Calculated results with some random noise added

We ran approximate HSE06 hybrid DFT on a hafnium–yttrium defect pair (Hf$_\text{Ge}$–Y$_\text{Ge}$) in quartz-type GeO$_{2}$ (remark: the host may rearrange around Hf_Ge–Y_Ge(+1); a lower state of Hf_Ge–Y_Ge(+1) may be missing; the host may rearrange around Hf_Ge–Y_Ge(+2)) and found that its trap level E$_{t}$ − E$_{v}$ (2+/1+) is 0.6 eV. When a carbon–strontium defect pair (C$_\text{O}$–Sr$_\text{Hf}$) in polar orthorhombic HfO$_{2}$ in Pca2$_{1}$ is calculated with approximate HSE06 hybrid DFT (remark: C_O–Sr_Hf(+4) has rearranged away from the named sites; C_O–Sr_Hf(+4) may not be converged), the trap level E$_{t}$ − E$_{v}$ (4+/1+) is 2.99 eV. We ran approximate HSE06 hybrid DFT on an oxygen–oxygen defect pair (O$_\text{P}$–O$_\text{P}$) in GaP (remark: the host may rearrange around O_P–O_P(0)) and found that its trap level E$_{t}$ − E$_{v}$ (0/2−) is 2.23 eV. When N on O's site next to Sn on Si's site in alpha-quartz SiO2 in P3221 is calculated with approximate HSE06 hybrid DFT, the trap level E$_{t}$ − E$_{v}$ (0/1−) is 3.4 eV. When Li on Ga's site next to Zn on Ga's site in β-Ga2O3 in C2/m is calculated with approximate HSE06 hybrid DFT (remark: the host may rearrange around Li_Ga–Zn_Ga(+1)), the trap level E$_{t}$ − E$_{v}$ (1+/0) is 1.18 eV. We ran approximate HSE06 hybrid DFT on a gold–antimony defect pair (Au$_\text{Si}$–Sb$_\text{Si}$) in Si and found that its trap level E$_{t}$ − E$_{v}$ (0/1−) is 0.54 eV. We ran approximate HSE06 hybrid DFT on Al on Ga's site next to N on O's site in InGaZnO4 in P2/m (an ordered alloy) (remark: Al_Ga–N_O(+4) has rearranged away from the named sites; Al_Ga–N_O(+4) may not be converged) and found that its trap level E$_{t}$ − E$_{v}$ (4+/2+) is 0.94 eV. We ran approximate HSE06 hybrid DFT on a fluorine–fluorine defect pair (F$_\text{i}$–F$_\text{i}$) in bixbyite In$_{2}$O$_{3}$ in Ia-3 (remark: F_i–F_i can rearrange into a lower defect) and found that its trap level E$_{t}$ − E$_{v}$ (1−/2−) is 2.07 eV. When Si on Hf's site in HfSiO4 in I41/amd is calculated with approximate HSE06 hybrid DFT, the trap level E$_{t}$ − E$_{v}$ (1+/0) is 0.76 eV. We ran approximate HSE06 hybrid DFT on a calcium–yttrium defect pair (Ca$_\text{Al}$–Y$_\text{Al}$) in corundum (Al$_{2}$O$_{3}$) and found that its trap level E$_{t}$ − E$_{v}$ (2+/1+) is 0.27 eV. We ran approximate HSE06 hybrid DFT on a scandium–vacancy defect pair (Sc$_\text{Al}$–V$_\text{N}$) in AlN and found that its trap level E$_{t}$ − E$_{v}$ (2+/1+) is 1.14 eV. We ran approximate HSE06 hybrid DFT on a lithium–phosphorus defect pair (Li$_\text{Ga}$–P$_\text{N}$) in GaN (remark: Li_Ga–P_N(+4) can rearrange into a lower defect; Li_Ga–P_N(+4) has rearranged away from the named sites; Li_Ga–P_N(+2) can rearrange into a lower defect; Li_Ga–P_N can rearrange into a lower defect) and found that its trap level E$_{t}$ − E$_{v}$ (4+/2+) is -0.17 eV. When B on Si's site next to C on Si's site in beta-Si3N4 in P63/m is calculated with approximate HSE06 hybrid DFT (remark: some electrons of B_Si–C_Si(-4) may be the host's own; B_Si–C_Si(-4) may not be converged), the trap level E$_{t}$ − E$_{v}$ (3−/4−) is 5.07 eV. When Sc on Hf's site next to Y on Hf's site in HfZrO4 in Pc (an ordered alloy) is calculated with approximate HSE06 hybrid DFT (remark: the host may rearrange around Sc_Hf–Y_Hf(+2); the host may rearrange around Sc_Hf–Y_Hf(+1)), the trap level E$_{t}$ − E$_{v}$ (2+/1+) is 0.41 eV. When Mg on Si's site next to interstitial C in 4H-SiC in P63mc is calculated with approximate HSE06 hybrid DFT (remark: Mg_Si–C_i can rearrange into a lower defect), the trap level E$_{t}$ − E$_{v}$ (0/1−) is 1.92 eV. When a nitrogen–hydrogen defect pair (N$_\text{O}$–H$_\text{i}$) in rhombohedral LaAlO$_{3}$ is calculated with approximate HSE06 hybrid DFT, the trap level E$_{t}$ − E$_{v}$ (5+/4+) is 0.65 eV. We ran approximate HSE06 hybrid DFT on Mg vacancy in MgO in Fm-3m and found that its trap level E$_{t}$ − E$_{v}$ (1−/2−) is 1.08 eV. When an oxygen–phosphorus defect pair (O$_\text{S}$–P$_\text{S}$) in 2H-MoS$_{2}$ in P6$_{3}$/mmc is calculated with approximate HSE06 hybrid DFT, the trap level E$_{t}$ − E$_{v}$ (0/1−) is 0.38 eV. When an aluminum–boron defect pair (Al$_\text{B}$–B$_\text{N}$) in h-BN in P6$_{3}$/mmc is calculated with approximate HSE06 hybrid DFT, the trap level E$_{t}$ − E$_{v}$ (1+/0) is 2.22 eV. When the indium–vacancy pair (In$_\text{Ge}$–V$_\text{Ge}$) in Ge is calculated with approximate HSE06 hybrid DFT, the trap level E$_{t}$ − E$_{v}$ (2−/3−) is 0.39 eV. We ran approximate HSE06 hybrid DFT on an aluminum–silicon defect pair (Al$_\text{C}$–Si$_\text{C}$) in diamond (C) and found that its trap level E$_{t}$ − E$_{v}$ (1−/3−) is 5.13 eV. When a calcium dopant on a tin site (Ca$_\text{Sn}$) in rutile SnO$_{2}$ in P4$_{2}$/mnm is calculated with approximate HSE06 hybrid DFT, the trap level E$_{t}$ − E$_{v}$ (1−/2−) is 0.76 eV. We ran approximate HSE06 hybrid DFT on Nb on Zr's site next to interstitial O in monoclinic ZrO2 in P21/c (remark: Nb_Zr–O_i(+1) is lower with its parts further apart) and found that its trap level E$_{t}$ − E$_{v}$ (2+/1+) is 0.86 eV. We ran approximate HSE06 hybrid DFT on a zinc-site vacancy (V$_\text{Zn}$) in ZnSe and found that its trap level E$_{t}$ − E$_{v}$ (1−/2−) is 1.09 eV.